NaAuS$_{2}$ (P6$_{3}$/mmc) was studied in ML-DFT-r2SCAN, where its formation energy from the elements equals -0.6 eV per atom.
Within ML-r²SCAN+rVV10, Ba3Ag2Hf2 (Immm) is found to have a formation energy from the elements of 0.1 eV per atom.
Within ML-DFT-r2SCAN, Ti4VGa3 (I4/mcm) is found to have a formation energy from the elements of -0.5 eV per atom.
CsCaAs (P4/nmm) was studied in ML-DFT-r2SCAN, where its formation energy from the elements equals -1.1 eV per atom.
Within ML-SCAN, SrIn$_{2}$Si$_{2}$O$_{8}$ (P2$_{1}$/c) is found to have a formation energy from the elements of -2.6 eV per atom.
Within ML-r²SCANh, Na$_{2}$Li$_{8}$O$_{5}$ (P4/nmm) is found to have a formation energy from the elements of -1.9 eV per atom.
Within ML-r²SCAN+rVV10, Cu$_{2}$VSe$_{3}$ (P2$_{1}$/m) is found to have a formation energy from the elements of -0.5 eV per atom.
Ba12Te5Se5O2 (P4/nmm) was studied in ML-r²SCAN+rVV10, where its formation energy from the elements equals -2.3 eV per atom.